At the ML-r2SCAN+rVV10 with HSE06 band edges level, titanium diantimonide (112) [I4/mcm]/lithium oxide (111) [Fm3̄m] (remark: this method failed a lab check) shows an electron barrier height of 4.47 eV. According to ML-r2SCAN+rVV10 with HSE06 band edges, radium(110) [Im3̄m]/calcium hexafluoroplatinate (112̄0) [R3̄], fit 2 (remark: this method failed a lab check) has an electron barrier height of 0.97 eV. According to ML-r2SCAN+rVV10 with HSE06 band edges, P-3m1 Ta2C(0001) on Pm-3m BaSnO3(100) (remark: this method failed a lab check) has an electron barrier height of -0.71 eV. At the ML-r2SCAN+rVV10 with HSE06 band edges level, rhenium(101̄1) [P6₃/mmc]/silica(001) [P4₁2₁2] (remark: this method failed a lab check) shows an electron barrier height of 3.37 eV. At the ML-r2SCAN+rVV10 with HSE06 band edges level, cobalt(101̄1) [P6₃/mmc]/indium nitride (112̄0) [P6₃mc] (remark: this method failed a lab check) shows an electron barrier height of -0.75 eV. At the ML-r2SCAN+rVV10 with HSE06 band edges level, Im-3m Fe(110) on Imma Zn2SnO4(101) [spinel (111)] (remark: this method failed a lab check) shows an electron barrier height of -0.13 eV. According to ML-r2SCAN+rVV10 with HSE06 band edges, Sb₂Te(0001) [P3̄m1]/ceria(111) [Fm3̄m] (remark: this method failed a lab check) has an electron barrier height of 0.95 eV. At the ML-r2SCAN+rVV10 with HSE06 band edges level, YMg(100) [Pm3̄m]/strontium selenide (100) [Fm3̄m] (remark: this method failed a lab check) shows an electron barrier height of 0.14 eV. According to ML-r2SCAN+rVV10 with HSE06 band edges, Pm-3m TmTl(100) on R-3m NaHoS2(10-14) (remark: this method failed a lab check; 4f levels left out) has an electron barrier height of 0.18 eV. At the ML-r2SCAN+rVV10 with HSE06 band edges level, triiron silicide (110) [Fm3̄m]/aluminum fluoride (011̄2) [R3̄c] (remark: this method failed a lab check) shows an electron barrier height of 2.79 eV. At the ML-r2SCAN+rVV10 with HSE06 band edges level, zirconium silicon selenide (001) [P4/nmm]/MgAl₂C₂(0001) [P3̄m1] (remark: this method failed a lab check) shows an electron barrier height of 2.44 eV. According to ML-r2SCAN+rVV10 with HSE06 band edges, LaCu₂(0001) [P6/mmm]/molybdenum disulfide (0001) [R3m] (remark: this method failed a lab check) has an electron barrier height of 0.49 eV. According to ML-r2SCAN+rVV10 with HSE06 band edges, YPt₃(111) [Pm3̄m]/dicalcium germanide (100) [Pnma] (remark: this method failed a lab check) has an electron barrier height of 0.42 eV. According to ML-r2SCAN+rVV10 with HSE06 band edges, iron platinum (001) [P4/mmm]/CuNbO₃(110) [C2/m] (remark: this method failed a lab check) has an electron barrier height of 0.48 eV. According to ML-r2SCAN+rVV10 with HSE06 band edges, Fd-3m HfMo2(110) on R-3 CaPtF6(12-32) (remark: this method failed a lab check) has an electron barrier height of 1.19 eV. According to ML-r2SCAN+rVV10 with HSE06 band edges, iridium(110) [Fm3̄m]/calcium oxide (100) [Fm3̄m] (remark: this method failed a lab check) has an electron barrier height of 2.40 eV. At the ML-r2SCAN+rVV10 with HSE06 band edges level, nickel monoaluminide (110) [Pm3̄m]/lanthanum nitride (100) [Fm3̄m] (remark: this method failed a lab check) shows an electron barrier height of -0.42 eV. According to ML-r2SCAN+rVV10 with HSE06 band edges, Bi₄Se₃(0001) [R3̄m]/rubidium selenide (111) [Fm3̄m] (remark: this method failed a lab check) has an electron barrier height of 2.17 eV. According to ML-r2SCAN+rVV10 with HSE06 band edges, Fm-3m Pt(111) on Pnma LaLuO3(100) (remark: this method failed a lab check) has an electron barrier height of 3.88 eV. At the ML-r2SCAN+rVV10 with HSE06 band edges level, PtCoO₂(0001) [R3̄m]/PZT 50/50 (110) [I4mm] [perovskite (100)] (remark: this method failed a lab check) shows an electron barrier height of 1.24 eV. According to ML-r2SCAN+rVV10 with HSE06 band edges, P63/mmc Hf2S(10-10) on P63mc InN(0001)A (remark: this method failed a lab check) has an electron barrier height of -0.67 eV. According to ML-r2SCAN+rVV10 with HSE06 band edges, LaZn₅(0001) [P6/mmm]/strontium indate (001) [Pnma] (remark: this method failed a lab check) has an electron barrier height of 0.02 eV. At the ML-r2SCAN+rVV10 with HSE06 band edges level, P63/mmc Ti2AlN(0001) on Ia-3 Gd2O3(110) (remark: this method failed a lab check; 4f levels left out) shows an electron barrier height of 1.01 eV. According to ML-r2SCAN+rVV10 with HSE06 band edges, Pbcn W2C(010) on P63mc CuI(11-20) (remark: this method failed a lab check) has an electron barrier height of 1.63 eV. According to ML-r2SCAN+rVV10 with HSE06 band edges, pentamolybdenum trisilicide (110) [I4/mcm]/zinc silicon arsenide (110) [I4̄2d] (remark: this method failed a lab check) has an electron barrier height of 0.97 eV. According to ML-r2SCAN+rVV10 with HSE06 band edges, Hf₃Si₂(110) [P4/mbm]/molybdenum ditelluride (0001) [P6₃/mmc], fit 2 (remark: this method failed a lab check) has an electron barrier height of 0.42 eV. At the ML-r2SCAN+rVV10 with HSE06 band edges level, Cmcm Pd3Te2(010) on Pm-3m Ca3PN(110) (remark: this method failed a lab check) shows an electron barrier height of 1.56 eV. At the ML-r2SCAN+rVV10 with HSE06 band edges level, vanadium aluminum carbide (0001) [P6₃/mmc]/strontium metaantimonate (112̄0) [P3̄1m] (remark: this method failed a lab check) shows an electron barrier height of 0.56 eV. According to ML-r2SCAN+rVV10 with HSE06 band edges, PdCoO₂(011̄2) [R3̄m]/praseodymium nitride (100) [Fm3̄m] (remark: this method failed a lab check; 4f levels left out) has an electron barrier height of -0.01 eV. According to ML-r2SCAN+rVV10 with HSE06 band edges, P213 RhSi(111) on Cmcm InPO4(001) (remark: this method failed a lab check) has an electron barrier height of 2.03 eV. According to ML-r2SCAN+rVV10 with HSE06 band edges, molybdenum dioxide (101̄) [P2₁/c]/alumina(100) [C2/m] (remark: this method failed a lab check) has an electron barrier height of 4.19 eV. At the ML-r2SCAN+rVV10 with HSE06 band edges level, Fm-3m Ag(111) on C2/m Zn2V2O7(021) (remark: this method failed a lab check) shows an electron barrier height of 0.28 eV.